Values estimated by a neural network for real and hypothetical materials (not calculations).

When AlMn3Sc2 in C2 is calculated with ML-DFT (r2SCAN), the net magnetization is 0.001 μB per atom.